Output of a DFT surrogate for possibly hypothetical materials.

With ML-r²SCAN+rVV10, we obtain for amorphous B72Sr28 oxynitride with 24% N (remark: a learned potential made the glass) a density of 3.04 g/cm³.

Calculations on amorphous Hf67W20B13 with ML-r2SCAN (remark: a learned potential made the glass) yield a density of 14.20 g/cm³.

Calculations on glassy La₂O₃-SiO₂-Al₂O₃ (molar ratio 48.1:49.6:2.3) with ML-r²SCAN+rVV10 (remark: a learned potential made the glass) yield a density of 5.22 g/cm³.

Calculations on amorphous Bi61Zr21Si18 oxide with ML-r²SCAN+rVV10 (remark: a learned potential made the glass) yield a density of 7.02 g/cm³.